Neural-network predictions for real and hypothetical materials (not first-principles results).

With ML-DFT-PBEsol, we obtain for Ni3Ta in Pmmm, No. 47 a bulk resistivity at room temperature of 17 μΩ·cm.
Calculations on the (0001) surface of thorium titanate (ThTi2O6) in P-31m, No. 162 (from the bulk band edges) with ML-DFT-HSE06 yield a VBM depth below vacuum of 6.7 eV.
Calculations on Ti5Si4(001) deposited on tetragonal BaTiO3(100) with ML-r2SCAN+rVV10 (remark: this method failed a lab check) yield a work of separation per unit area of 2.4 J/m².
With ML-r2SCAN+rVV10, we obtain for Al2IrLa2PdPt2 in R3m, No. 160 an estimated E_gap of 0.0 eV.
Calculations on an isolated Cu solute atom in platinum (Pt) in Fm-3m, No. 225 with ML-DFT-r2SCAN yield a ΔH_sol (elemental solute reference) of -0.4 eV.
With ML-DFT-r2SCAN, we obtain for a Bi2OZr3(1 0 1) slab in Immm, No. 71 a work function φ of 3.8 eV.
With ML-DFT-r2SCAN, we obtain for a Hf10NiSb3Ti2Zn2(0 1 1) slab in Cmcm, No. 63 a work function φ of 3.8 eV.
With ML-r2SCAN with HSE06 band edges, we obtain for substitutional Er on the K site in potassium hydride (KH) in Fm-3m, No. 225 (remark: further charges may be stable; 4f levels left out) a (0/−) defect level above the top of the valence band of 4.5 eV.
With ML-r2SCAN+rVV10, we obtain for PbS(100) deposited on rhombohedral Al2O3(01-12) (remark: this method failed a lab check) a work of separation per unit area of 0.7 J/m².
Calculations on In0.1875Ga0.8125As0.5P0.5/In0.3125Ga0.6875P on InP(001) with ML-HSE06 with spin–orbit coupling (remark: this method failed a lab check) yield a valence band offset ΔEv (positive if lower in In0.3125Ga0.6875P) of 0.2 eV.
Calculations on a Bi3PdPt3Sr6(0001) slab in P6_3, No. 173 with ML-RPBE yield a RPBE adsorption energy of H of -0.4 eV.
With ML-r2SCAN+U and HSE06, we obtain for AsKN5V in P2_12_12_1, No. 19 a high-frequency dielectric constant ε∞ of 4.2.